Surrogate-model predictions

Crystal, Theory, Work of separation [J/m²]
film of BaSnO₃(110) on orthorhombic BaTiO₃(100), estimated r2SCAN+rVV10, 1.51